Learned estimates of DFT results for real and hypothetical materials (not calculations).

ML-r2SCAN meta-GGA predicts that P2O4 [P21/c, monoclinic] has an optical dielectric constant calculated with r2SCAN of 2.7.

ML-r2SCAN+U and HSE06 gives Mn3PdF8 [Cmmm] a high-frequency dielectric constant of 2.6.

ML-r2SCAN meta-GGA predicts that InLaO3 [P21/m, monoclinic] has an optical dielectric constant calculated with r2SCAN of 4.0.

ML-r2SCAN and HSE06 predicts that CuSrP2O7 [P21/c, monoclinic] has a high-frequency dielectric constant of 2.8.

ML-HSE06 hybrid DFT gives FeVB2O6 [R-3, rhombohedral] a high-frequency dielectric constant of 4.3.

ML-r2SCAN meta-GGA predicts that In2Zn5S8 [C2, monoclinic] has an optical dielectric constant calculated with r2SCAN of 5.6.

ML-HSE06 hybrid DFT gives Zn3Mg5Hf3SiS16 [C2/m, monoclinic] a high-frequency dielectric constant of 5.6.

ML-r2SCAN meta-GGA gives FeMg4Ba2F14 [Cmc21, orthorhombic] a high-frequency dielectric constant of 2.3.

ML-r2SCAN and HSE06 predicts that CsCeO2(TeO3) [P63/mmc] has a high-frequency dielectric constant of 3.2.

ML-r2SCAN and r2SCAN+rVV10 gives As2Te3 [P-1, triclinic] a high-frequency dielectric constant of 13.

ML-HSE06 hybrid DFT gives PdAg2Cl4 [Cmce, orthorhombic] a high-frequency dielectric constant of 4.1.

ML-HSE06 hybrid DFT predicts that Sr2Si3O8 [C2/m, monoclinic] has a high-frequency dielectric constant of 2.9.

ML-r2SCAN meta-GGA predicts that LuAsO4 [I41/amd, tetragonal] has an optical dielectric constant calculated with r2SCAN of 3.4.

ML-r2SCAN meta-GGA predicts that Fr3GaHg2F10 [P-1] has an optical dielectric constant calculated with r2SCAN of 2.6.

ML-HSE06 hybrid DFT gives C6H2N6O2 [P21/c, monoclinic] a high-frequency dielectric constant of 3.0.

ML-HSE06 hybrid DFT gives CdInSbSe [R3m] a high-frequency dielectric constant of 9.

ML-HSE06 hybrid DFT gives Rb2SiO3 [Cmcm, orthorhombic] a high-frequency dielectric constant of 2.5.

ML-HSE06, on the structure from r2SCAN gives CsNaLa2C4O12 [C2/c] a high-frequency dielectric constant (HSE06) of 2.7.

ML-HSE06 hybrid DFT gives MnCa5Se6 [C2/m, monoclinic] a high-frequency dielectric constant of 5.4.

ML-HSE06 hybrid DFT gives Ti3SnO8 [P-43m] a high-frequency dielectric constant of 5.5.

ML-r2SCAN+U and HSE06 gives CuCo4SrBa4O12 [P-1, triclinic] a high-frequency dielectric constant of 4.3.

ML-HSE06 hybrid DFT predicts that MnSO3·3H2O [P21/c] has a high-frequency dielectric constant of 2.5.

ML-r2SCAN meta-GGA gives Mg2Sb2O7 [P-1, triclinic] a high-frequency dielectric constant of 3.5.

ML-HSE06 hybrid DFT predicts that MnMg4S5 [C2/m, monoclinic] has a high-frequency dielectric constant of 5.3.